Machine-learning estimates for possibly hypothetical materials (not first-principles results)

Pt₄Ni₃Ta (space group I4/mmm, tetragonal) / ML-r2SCAN meta-GGA / A^U 0.43
Hf2WC3 (space group I-42d) / ML-r2SCAN meta-GGA / A^U 0.077
Pt₆TaHf (space group P4/mmm, tetragonal) / ML-r2SCAN meta-GGA / A^U 0.33
Al₂NbPt₃ (space group P3̄m1, trigonal) / ML-r2SCAN meta-GGA / A^U 5.7
V₇Zn (space group Fm3̄m, cubic) / ML-r2SCAN meta-GGA / A^U 0.209
Sn₂RhNiLa (space group P4/nmm, tetragonal) / ML-r2SCAN meta-GGA / A^U 0.158
Sc6CoSb2 (space group P1) / ML-r²SCAN+rVV10 / A^U 0.45
C9H12LiIO3 (space group P-1) / ML-r²SCAN+rVV10 / A^U 2.9